Rough figures, taken from calculations and perturbed at random

{"compound": "carbon (C)", "space_group": "Fd-3m", "system": "complex formed by magnesium at a substitutional site and sulfur at a substitutional site (MgC–SC)", "method": "approximate HSE06 hybrid DFT", "(0/2-) thermodynamic transition level below the conduction band edge [eV]": -0.05}
{"compound": "monoclinic gallium oxide", "system": "complex formed by a zirconium-on-gallium substitution and a vacant oxygen site (ZrGa–VO)", "method": "approximate HSE06 hybrid DFT", "(1+/0) thermodynamic transition level below the conduction band edge [eV]": 0.12}
{"compound": "rutile (titanium dioxide)", "system": "complex formed by an aluminum-on-titanium substitution and a fluorine-on-oxygen substitution (AlTi–FO)", "method": "approximate HSE06 hybrid DFT", "remark": "sensitive to the host's soft mode", "(0/1-) thermodynamic transition level below the conduction band edge [eV]": 0.18}
{"compound": "wurtzite aluminum nitride", "system": "complex formed by a calcium-on-aluminum substitution and a vacant aluminum site (CaAl–VAl)", "method": "approximate HSE06 hybrid DFT", "remark": "the host may rearrange around Ca_Al–v_Al(-1); Ca_Al–v_Al can rearrange into a lower defect", "(1-/2-) thermodynamic transition level below the conduction band edge [eV]": 3.53}